interface of BaTiO3 with SrHfO3 grown on BaZr0.25Ti0.75O3(001); an ML model of a dielectric-dependent hybrid + spin-orbit coupling (remark: this method failed a lab check); electron barrier from the first layer into the second: 2.4 eV